# Surrogate-model predictions for materials that may not exist

ML-r2SCAN+rVV10 predicts that C12H11NO3 [P-1] has a valence-band density-of-states effective mass of 8 m₀.
ML-r2SCAN+rVV10 gives KTl3Al4Se6 [C2/m] a valence-band density-of-states effective mass of 1.5 m₀.
ML-r2SCAN gives CaHf4(PO4)6 [P1] a valence-band density-of-states effective mass of 12 m₀.
ML-r2SCAN+U gives HfCrMoPdF13 [P-1] a valence-band density-of-states effective mass of 12 m₀.
ML-r2SCAN+U predicts that CuMo2VF6 [P61] has a valence-band density-of-states effective mass of 21 m₀.
ML-r2SCAN predicts that Cs2KP2O6 [R-3m] has a valence-band density-of-states effective mass of 7 m₀.
ML-r2SCAN+rVV10 predicts that SrMg15Sb10 [I4/mmm] has a valence-band density-of-states effective mass of 1.4 m₀.
ML-r2SCAN gives Na3AsSe3 [R3c] a valence-band density-of-states effective mass of 6 m₀.
ML-r2SCAN+rVV10 gives TlZrH2Cl8 [P-1] a valence-band density-of-states effective mass of 7 m₀.
ML-r2SCAN+U predicts that CoV3(PO4)6 [P1] has a valence-band density-of-states effective mass of 9 m₀.
ML-r2SCAN+rVV10 gives Cs2Cu2HfSe4 [C222] a valence-band density-of-states effective mass of 3.3 m₀.
ML-r2SCAN predicts that K2AgH3 [Cmce] has a valence-band density-of-states effective mass of 5 m₀.
ML-r2SCAN+rVV10 predicts that C5H7ScFNO2 [Pc] has a valence-band density-of-states effective mass of 9 m₀.
ML-r2SCAN+rVV10 predicts that Fr2Cd3Cl8 [C2/m] has a valence-band density-of-states effective mass of 10 m₀.
ML-r2SCAN+U+rVV10 gives K2FeTiO4 [P3_112] a valence-band density-of-states effective mass of 16 m₀.
ML-r2SCAN+rVV10 gives Sr(SeO4)2 [C2/m] a valence-band density-of-states effective mass of 10 m₀.